# Properties predicted by machine learning for materials that may not exist (not calculations)

We ran ML-r²SCAN+rVV10 on GeSb13Te4 in F-43m and found that its estimated bandgap energy is 0.00 eV.
When the a-SiO2/a-HfO2 heterostructure with a ternary oxide interlayer of 75 cation% Ag and 25 cation% Ti is calculated with ML-r2SCAN (remark: a learned potential made the glass; this method failed a lab check; the HfO2 is largely crystalline), the threshold voltage shift ΔV_th is -0.859 V.